Surrogate-model predictions

Nb₄AlC₃(0001) [P6₃/mmc]/Co₂FeAl(100) [Fm-3m]; ML-estimated r2SCAN+rVV10; work of separation 5.17 J/m²
Pm-3m Ni3Si(110) on P-4m2 AlInAs2(100) [zincblende (110)]; ML-estimated r2SCAN+rVV10 (remark: this method failed a lab check: work of separation); work of separation 3.13 J/m²
Ta₂C(10-10) [P-3m1]/Sr₃As₄(010) [Fdd2]; ML-estimated r2SCAN+rVV10 (remark: this method failed a lab check: work of separation); work of separation 2.6 J/m²
CaSnO₃(10-14) [R-3]/RbIO₃(11-20) [R3m]; ML-estimated r2SCAN+rVV10; work of separation 0.88 J/m²
Fd-3m MgCu2(100) on P63/mmc Re(10-11); ML-estimated r2SCAN+rVV10; work of separation 3.84 J/m²
Ce(001)/Al₂O₃(11−20) (corundum structure) interface; ML-estimated r2SCAN+rVV10 (remark: this method failed a lab check: a work of adhesion's change between two substrates); work of separation 1.84 J/m²
ZrTe(10-10) [P-6m2]/LaRu₂(111) [Fd-3m]; ML-estimated r2SCAN+rVV10; work of separation 1.64 J/m²
Pt₃Ge(211) [I4/mcm]/La₂BiO₂(103) [I4/mmm]; ML-estimated r2SCAN+rVV10; work of separation 1.82 J/m²
Fd-3m Si(100) on Fm-3m TmN(100); ML-estimated r2SCAN+rVV10; work of separation 1.61 J/m²
NbGa₃(101) [I4/mmm]/Re(10-11) [P6₃/mmc]; ML-estimated r2SCAN+rVV10; work of separation 4.4 J/m²
Cs₂O(10-14) [R-3m]/SrP(10-10) [P-62m]; ML-estimated r2SCAN+rVV10; work of separation 1.18 J/m²
I4/mcm Mo5Si3(101) on P63/mmc Ta2GaC(0001); ML-estimated r2SCAN+rVV10; work of separation 4.87 J/m²
PtAl(111) [P2₁3]/C(111) [Fd-3m]; ML-estimated r2SCAN+rVV10 (remark: this method failed a lab check: work of separation); work of separation 3.93 J/m²
Ba(110)/MoSi₂(101) (molybdenum disilicide type) interface; ML-estimated r2SCAN+rVV10 (remark: this method has passed no lab check, and failed one on pairs that react); work of separation 2.05 J/m²
Pt(001)/Ta₂C(01−11) (anti-CdI2 type) interface; ML-estimated r2SCAN+rVV10 (remark: this method has passed no lab check, and failed one on pairs that react); work of separation 5.06 J/m²
Ru(10-10) [P6₃/mmc]/Cs₂P₃(111) [Fmmm]; ML-estimated r2SCAN+rVV10 (remark: this method failed a lab check: work of separation); work of separation 1.96 J/m²